Machine-learning estimates.

Fe2Nb5 in No. 51 | ML-r2SCAN meta-GGA | minimum plasma frequency 2.53 eV
YCoPdGe2 in No. 119 | ML-r2SCAN meta-GGA | minimum plasma frequency 3.15 eV